Learned estimates of DFT results for possibly hypothetical materials (not calculations).

When the Al₀.₆₈₇₅In₀.₃₁₂₅As/Ga₀.₄₃₇₅Al₀.₅₆₂₅Sb interface, (001) orientation, at the in-plane lattice constant of InAs₀.₆₈₇₅Sb₀.₃₁₂₅ is calculated with ML-HSE06+SOC (remark: this method failed a lab check), the valence band offset E_v(In₀.₃₁₂₅Al₀.₆₈₇₅As) − E_v(Al₀.₅₆₂₅Ga₀.₄₃₇₅Sb) is -0.38 eV.
We ran ML-HSE06+SOC on In0.75Ga0.25As0.5625P0.4375/In0.5625Al0.4375As on GaAs(001) (remark: this method failed a lab check) and found that its valence band offset E_v(In₀.₇₅Ga₀.₂₅As₀.₅₆₂₅P₀.₄₃₇₅) − E_v(In₀.₅₆₂₅Al₀.₄₃₇₅As) is 0.05 eV.
When the Ga₀.₉₃₇₅Al₀.₀₆₂₅Sb/In₀.₉₃₇₅Al₀.₀₆₂₅As₀.₆₈₇₅Sb₀.₃₁₂₅ interface, (001) orientation, at the in-plane lattice constant of InAs is calculated with ML-HSE06+SOC (remark: this method failed a lab check), the valence band offset E_v(Al₀.₀₆₂₅Ga₀.₉₃₇₅Sb) − E_v(In₀.₉₃₇₅Al₀.₀₆₂₅As₀.₆₈₇₅Sb₀.₃₁₂₅) is 0.25 eV.
We ran ML-HSE06+SOC on Hg0.6875Zn0.3125Se0.125Te0.875/MgSe0.25Te0.75 on ZnSe0.25Te0.75(001) (remark: this method failed a lab check) and found that its valence band offset E_v(Hg₀.₆₈₇₅Zn₀.₃₁₂₅Se₀.₁₂₅Te₀.₈₇₅) − E_v(MgSe₀.₂₅Te₀.₇₅) is 1.03 eV.
We ran ML-HSE06+SOC on In0.1875Al0.3125Ga0.5Sb/GaAs0.0625Sb0.9375 on GaSb(110) (remark: this method failed a lab check) and found that its valence band offset E_v(In₀.₁₈₇₅Al₀.₃₁₂₅Ga₀.₅Sb) − E_v(GaAs₀.₀₆₂₅Sb₀.₉₃₇₅) is -0.03 eV.
We ran ML-HSE06+SOC on the GaAs/Si₀.₂₁₈₇₅Ge₀.₇₁₈₇₅Sn₀.₀₆₂₅ interface, (110) orientation, at the in-plane lattice constant of Ge (remark: this method failed a lab check) and found that its valence band offset E_v(GaAs) − E_v(Si₀.₂₁₈₇₅Ge₀.₇₁₈₇₅Sn₀.₀₆₂₅) is -0.51 eV.
When the In₀.₃₁₂₅Al₀.₆₈₇₅As₀.₈₇₅Sb₀.₁₂₅/Ga₀.₁₂₅In₀.₈₇₅As interface, (001) orientation, at the in-plane lattice constant of GaAs is calculated with ML-HSE06+SOC (remark: this method failed a lab check), the valence band offset E_v(In₀.₃₁₂₅Al₀.₆₈₇₅As₀.₈₇₅Sb₀.₁₂₅) − E_v(In₀.₈₇₅Ga₀.₁₂₅As) is -0.26 eV.
We ran ML-HSE06+SOC on the GaAs/Ga₀.₅₆₂₅In₀.₄₃₇₅As interface, (001) orientation, at the in-plane lattice constant of InP (remark: this method failed a lab check) and found that its valence band offset E_v(GaAs) − E_v(In₀.₄₃₇₅Ga₀.₅₆₂₅As) is 0.15 eV.
We ran ML-HSE06+SOC on the In₀.₃₁₂₅Al₀.₄₃₇₅Ga₀.₂₅As/Zn₀.₃₁₂₅Cd₀.₆₈₇₅S₀.₇₅Se₀.₂₅ interface, (110) orientation, at the in-plane lattice constant of GaAs (remark: this method failed a lab check) and found that its valence band offset E_v(In₀.₃₁₂₅Al₀.₄₃₇₅Ga₀.₂₅As) − E_v(Zn₀.₃₁₂₅Cd₀.₆₈₇₅S₀.₇₅Se₀.₂₅) is 1.15 eV.
When Al0.875Ga0.125As0.75P0.25/In0.25Al0.75As on GaAs(001) is calculated with ML-HSE06+SOC (remark: this method failed a lab check), the valence band offset E_v(Al₀.₈₇₅Ga₀.₁₂₅As₀.₇₅P₀.₂₅) − E_v(In₀.₂₅Al₀.₇₅As) is -0.27 eV.
We ran ML-HSE06+SOC on the GaSb₀.₆₂₅As₀.₃₇₅/GaP₀.₁₈₇₅As₀.₈₁₂₅ interface, (001) orientation, at the in-plane lattice constant of GaAs (remark: this method failed a lab check) and found that its valence band offset E_v(GaAs₀.₃₇₅Sb₀.₆₂₅) − E_v(GaAs₀.₈₁₂₅P₀.₁₈₇₅) is 0.86 eV.
When ZnTe/InSb on CdTe(001) is calculated with ML-HSE06+SOC (remark: this method failed a lab check), the valence band offset E_v(ZnTe) − E_v(InSb) is -0.53 eV.
We ran ML-HSE06+SOC on the In₀.₇₅Ga₀.₂₅As₀.₄₃₇₅P₀.₅₆₂₅/In₀.₃₁₂₅Al₀.₅₆₂₅Ga₀.₁₂₅Sb interface, (001) orientation, at the in-plane lattice constant of InP (remark: this method failed a lab check) and found that its valence band offset E_v(In₀.₇₅Ga₀.₂₅As₀.₄₃₇₅P₀.₅₆₂₅) − E_v(In₀.₃₁₂₅Al₀.₅₆₂₅Ga₀.₁₂₅Sb) is -0.94 eV.
When In0.3125Al0.6875As/In0.4375Al0.5625As0.4375P0.5625 on Ge(001) is calculated with ML-HSE06+SOC (remark: this method failed a lab check), the valence band offset E_v(In₀.₃₁₂₅Al₀.₆₈₇₅As) − E_v(In₀.₄₃₇₅Al₀.₅₆₂₅As₀.₄₃₇₅P₀.₅₆₂₅) is 0.26 eV.
We ran ML-HSE06+SOC on the CdSe₀.₁₈₇₅S₀.₈₁₂₅/AlSb₀.₈₇₅As₀.₁₂₅ interface, (110) orientation, at the in-plane lattice constant of In₀.₅Al₀.₅Sb (remark: this method failed a lab check) and found that its valence band offset E_v(CdS₀.₈₁₂₅Se₀.₁₈₇₅) − E_v(AlAs₀.₁₂₅Sb₀.₈₇₅) is -1.30 eV.
We ran ML-HSE06+SOC on the Cd₀.₅Zn₀.₅Se/Ge interface, (001) orientation, at the in-plane lattice constant of InP (remark: this method failed a lab check) and found that its valence band offset E_v(Zn₀.₅Cd₀.₅Se) − E_v(Ge) is -1.45 eV.
When the GaSb₀.₅As₀.₅/Ga₀.₀₆₂₅In₀.₉₃₇₅P interface, (110) orientation, at the in-plane lattice constant of InAs₀.₀₆₂₅P₀.₉₃₇₅ is calculated with ML-HSE06+SOC (remark: this method failed a lab check), the valence band offset E_v(GaAs₀.₅Sb₀.₅) − E_v(In₀.₉₃₇₅Ga₀.₀₆₂₅P) is 0.81 eV.
We ran ML-HSE06+SOC on the GaP₀.₆₂₅As₀.₃₇₅/Ga₀.₈₁₂₅In₀.₁₈₇₅Sb interface, (001) orientation, at the in-plane lattice constant of GaAs (remark: this method failed a lab check) and found that its valence band offset E_v(GaAs₀.₃₇₅P₀.₆₂₅) − E_v(In₀.₁₈₇₅Ga₀.₈₁₂₅Sb) is -1.34 eV.
We ran ML-HSE06+SOC on the Hg₀.₁₂₅Cd₀.₃₁₂₅Mg₀.₅₆₂₅S₀.₇₅Te₀.₂₅/InP₀.₇₅As₀.₂₅ interface, (110) orientation, at the in-plane lattice constant of MgS₀.₁₈₇₅Se₀.₈₁₂₅ (remark: this method failed a lab check) and found that its valence band offset E_v(Hg₀.₁₂₅Cd₀.₃₁₂₅Mg₀.₅₆₂₅S₀.₇₅Te₀.₂₅) − E_v(InAs₀.₂₅P₀.₇₅) is -0.68 eV.
When the In₀.₁₈₇₅Ga₀.₈₁₂₅As₀.₁₈₇₅Sb₀.₈₁₂₅/Al₀.₃₁₂₅Ga₀.₆₈₇₅As₀.₆₂₅Sb₀.₃₇₅ interface, (110) orientation, at the in-plane lattice constant of AlSb is calculated with ML-HSE06+SOC (remark: this method failed a lab check), the valence band offset E_v(In₀.₁₈₇₅Ga₀.₈₁₂₅As₀.₁₈₇₅Sb₀.₈₁₂₅) − E_v(Al₀.₃₁₂₅Ga₀.₆₈₇₅As₀.₆₂₅Sb₀.₃₇₅) is 0.20 eV.
When the Al₀.₃₇₅Ga₀.₆₂₅As₀.₈₁₂₅P₀.₁₈₇₅/Zn₀.₃₇₅Mg₀.₆₂₅S₀.₈₇₅Se₀.₁₂₅ interface, (001) orientation, at the in-plane lattice constant of GaAs is calculated with ML-HSE06+SOC (remark: this method failed a lab check), the valence band offset E_v(Al₀.₃₇₅Ga₀.₆₂₅As₀.₈₁₂₅P₀.₁₈₇₅) − E_v(Zn₀.₃₇₅Mg₀.₆₂₅S₀.₈₇₅Se₀.₁₂₅) is 1.81 eV.
We ran ML-HSE06+SOC on the In₀.₉₃₇₅Al₀.₀₆₂₅As₀.₈₇₅Sb₀.₁₂₅/In₀.₆₂₅Ga₀.₃₇₅As₀.₄₃₇₅Sb₀.₅₆₂₅ interface, (001) orientation, at the in-plane lattice constant of GaSb (remark: this method failed a lab check) and found that its valence band offset E_v(In₀.₉₃₇₅Al₀.₀₆₂₅As₀.₈₇₅Sb₀.₁₂₅) − E_v(In₀.₆₂₅Ga₀.₃₇₅As₀.₄₃₇₅Sb₀.₅₆₂₅) is -0.33 eV.
When the MgS₀.₂₅Se₀.₆₂₅Te₀.₁₂₅/InP₀.₈₁₂₅As₀.₁₈₇₅ interface, (001) orientation, at the in-plane lattice constant of InP is calculated with ML-HSE06+SOC (remark: this method failed a lab check), the valence band offset E_v(MgS₀.₂₅Se₀.₆₂₅Te₀.₁₂₅) − E_v(InAs₀.₁₈₇₅P₀.₈₁₂₅) is -1.03 eV.
When Zn0.4375Cd0.5625S0.25Te0.75/Al0.25Ga0.75Sb on GaSb(001) is calculated with ML-HSE06+SOC (remark: this method failed a lab check), the valence band offset E_v(Zn₀.₄₃₇₅Cd₀.₅₆₂₅S₀.₂₅Te₀.₇₅) − E_v(Al₀.₂₅Ga₀.₇₅Sb) is -0.75 eV.
When the Ga₀.₅₆₂₅Al₀.₄₃₇₅As/Ge₀.₆₅₆₂₅Si₀.₃₄₃₇₅ interface, (110) orientation, at the in-plane lattice constant of Ge is calculated with ML-HSE06+SOC (remark: this method failed a lab check), the valence band offset E_v(Al₀.₄₃₇₅Ga₀.₅₆₂₅As) − E_v(Si₀.₃₄₃₇₅Ge₀.₆₅₆₂₅) is -0.62 eV.
When In0.0625Ga0.9375Sb/In0.6875Al0.3125As0.875P0.125 on AlSb(001) is calculated with ML-HSE06+SOC (remark: this method failed a lab check), the valence band offset E_v(In₀.₀₆₂₅Ga₀.₉₃₇₅Sb) − E_v(In₀.₆₈₇₅Al₀.₃₁₂₅As₀.₈₇₅P₀.₁₂₅) is 0.61 eV.
When the MgSe₀.₅₆₂₅S₀.₄₃₇₅/GaSb₀.₉₃₇₅As₀.₀₆₂₅ interface, (110) orientation, at the in-plane lattice constant of GaSb is calculated with ML-HSE06+SOC (remark: this method failed a lab check), the valence band offset E_v(MgS₀.₄₃₇₅Se₀.₅₆₂₅) − E_v(GaAs₀.₀₆₂₅Sb₀.₉₃₇₅) is -2.33 eV.
We ran ML-HSE06+SOC on Hg0.25Cd0.5625Mg0.1875Te/In0.125Al0.8125Ga0.0625Sb on CdTe(110) (remark: this method failed a lab check) and found that its valence band offset E_v(Hg₀.₂₅Cd₀.₅₆₂₅Mg₀.₁₈₇₅Te) − E_v(In₀.₁₂₅Al₀.₈₁₂₅Ga₀.₀₆₂₅Sb) is -0.52 eV.
We ran ML-HSE06+SOC on In0.1875Ga0.8125As/In0.5Ga0.5As on InP(001) (remark: this method failed a lab check) and found that its valence band offset E_v(In₀.₁₈₇₅Ga₀.₈₁₂₅As) − E_v(In₀.₅Ga₀.₅As) is 0.11 eV.
We ran ML-HSE06+SOC on the GaSb₀.₆₂₅P₀.₃₇₅/AlP₀.₈₇₅As₀.₁₂₅ interface, (001) orientation, at the in-plane lattice constant of GaAs₀.₅₆₂₅P₀.₄₃₇₅ (remark: this method failed a lab check) and found that its valence band offset E_v(GaP₀.₃₇₅Sb₀.₆₂₅) − E_v(AlAs₀.₁₂₅P₀.₈₇₅) is 1.75 eV.
When the GaP₀.₀₆₂₅As₀.₉₃₇₅/Ga₀.₈₇₅Al₀.₁₂₅P interface, (001) orientation, at the in-plane lattice constant of InP is calculated with ML-HSE06+SOC (remark: this method failed a lab check), the valence band offset E_v(GaAs₀.₉₃₇₅P₀.₀₆₂₅) − E_v(Al₀.₁₂₅Ga₀.₈₇₅P) is 0.27 eV.
When the Ga₀.₅In₀.₅P/Mg₀.₈₇₅Hg₀.₁₂₅Se interface, (001) orientation, at the in-plane lattice constant of GaAs is calculated with ML-HSE06+SOC (remark: this method failed a lab check), the valence band offset E_v(In₀.₅Ga₀.₅P) − E_v(Hg₀.₁₂₅Mg₀.₈₇₅Se) is 0.81 eV.